Machine-learning estimates, not calculations

Within ML-estimated HSE06, a pair made of a Ta-for-Al substitution and a Be-for-Al substitution in alpha-aluminum oxide is found to have a pair binding energy (positive if bound) for neutral defects of 5.53 eV.
Within ML-HSE06, a pair made of interstitial Be and a Si-for-In substitution in bixbyite indium(III) oxide is found to have a pair binding energy (positive if bound) for Si_In^1+ + Be_i^2+ ⇌ (Si_In-Be_i)^3+ of 0.13 eV.
A pair made of a Mg-for-Zr substitution and a Cu-for-Zr substitution in HZO (space group Pc, No. 7) (an ordered alloy) was studied in surrogate HSE06, where its pair binding energy (positive if bound) for Cu_Zr^2- + Mg_Zr^2- ⇌ (Cu_Zr-Mg_Zr)^4- equals -0.22 eV.
Br on O's site next to Ga on Zn's site in InGaZnO4 (space group P2/m) (an ordered alloy) was studied in ML-HSE06, where its pair binding energy (positive if bound) for Br_O^1+ + Ga_Zn^1+ ⇌ (Br_O-Ga_Zn)^2+ equals -0.55 eV.
Within ML-HSE06, a pair made of a substitutional Sc atom and a substitutional B atom in cubic diamond (carbon) is found to have a pair binding energy (positive if bound) for B_C^1- + Sc_C^1+ ⇌ (B_C-Sc_C)^0 of 2.22 eV.
Within surrogate HSE06, a pair made of a substitutional Cu atom and a substitutional Be atom in diamond cubic silicon (space group Fd-3m, No. 227) is found to have a pair binding energy (positive if bound) for Be_Si^2- + Cu_Si^1+ ⇌ (Be_Si-Cu_Si)^1- of 1.34 eV.
A pair made of interstitial Na and a Ti-for-Hf substitution in ferroelectric orthorhombic hafnia was studied in estimated HSE06, where its pair binding energy (positive if bound) for Ti_Hf^2- + Na_i^1- ⇌ (Ti_Hf-Na_i)^3- equals 0.14 eV.
Within ML-predicted HSE06, Al on Si's site next to Mn on Hf's site in HfSiO4 (space group I41/amd) is found to have a pair binding energy (positive if bound) for neutral defects of 1.23 eV.
Ca on Zr's site next to a vacancy of Zr in monoclinic ZrO2 (space group P21/c) was studied in ML-estimated HSE06, where its pair binding energy (positive if bound) for Fermi energy at the conduction band edge equals -1.05 eV.
As on Si's site next to Cr on C's site in 4H-SiC (space group P63mc) was studied in estimated HSE06, where its pair binding energy (positive if bound) for As_Si^1+ + Cr_C^1- ⇌ (As_Si-Cr_C)^0 equals 1.31 eV.
Within surrogate HSE06, C on Y's site next to Hf on Y's site in cubic Y2O3 (space group Ia-3) is found to have a pair binding energy (positive if bound) for C_Y^2+ + Hf_Y^1+ ⇌ (C_Y-Hf_Y)^3+ of 0.14 eV.
A pair made of interstitial Fe and a Hf-for-Si substitution in low quartz (silica) was studied in ML-estimated HSE06, where its pair binding energy (positive if bound) for Hf_Si^0 + Fe_i^1+ ⇌ (Hf_Si-Fe_i)^1+ equals 0.23 eV.
A pair made of interstitial Be and a Cl-for-N substitution in α-gallium nitride was studied in ML-predicted HSE06, where its pair binding energy (positive if bound) for Cl_N^0 + Be_i^2+ + 2 e⁻ ⇌ (Cl_N-Be_i)^0 equals 0.58 eV.
Hf on Si's site next to S on N's site in β-Si3N4 (space group P63/m) was studied in ML-HSE06, where its pair binding energy (positive if bound) for Hf_Si^1- + S_N^1- ⇌ (Hf_Si-S_N)^2- equals 0.69 eV.
A pair made of interstitial H and interstitial Cu in quartz-type germania was studied in estimated HSE06, where its pair binding energy (positive if bound) for Fermi energy at the conduction band edge equals 0.72 eV.
Within surrogate HSE06, a pair made of a Re-for-Ga substitution and a Cl-for-As substitution in cubic gallium arsenide is found to have a pair binding energy (positive if bound) for neutral defects of 0.99 eV.
A pair made of interstitial N and a substitutional B atom in diamond-cubic germanium (space group Fd-3m, No. 227) was studied in estimated HSE06, where its pair binding energy (positive if bound) for B_Ge^1- + N_i^1+ ⇌ (B_Ge-N_i)^0 equals 1.07 eV.
A pair made of a W-for-Ga substitution and a N-for-O substitution in β-gallium(III) oxide (space group C2/m, No. 12) was studied in ML-estimated HSE06, where its pair binding energy (positive if bound) for Fermi energy at mid-gap equals 1.51 eV.
Within estimated HSE06, a pair made of interstitial Be and a C-for-N substitution in wurtzite aluminum nitride is found to have a pair binding energy (positive if bound) for C_N^0 + Be_i^2+ ⇌ (C_N-Be_i)^2+ of 0.54 eV.
Within estimated HSE06, F on P's site next to O on P's site in zinc-blende InP (space group F-43m) is found to have a pair binding energy (positive if bound) for F_P^1+ + O_P^1+ ⇌ (F_P-O_P)^2+ of 0.32 eV.